Estimates from a network trained on simulations for materials that may not exist (not simulated directly):

[ML-r2SCAN meta-GGA] Ru2MnCu [I4/mmm]: V/N = 13.0 Å³/atom
[ML-r2SCAN+U] CaMn(SbTe3)2 [Cm]: bandgap pressure coefficient αP = -45 meV/GPa
[ML-r2SCAN with HSE06 band edges] Ca5Ga6O14 [Cmc21], magnesium dopant on a gallium site (Mg_{Ga}), growth conditions most conducive to defect formation (remark: further charges may be stable): formation energy in the 0 charge state with the Fermi level at the valence band maximum = 1.86 eV
[ML-r2SCAN+U] Sr3Mg2AmO8 [P-6m2]: formation energy with SOC = -2.88 eV atom⁻¹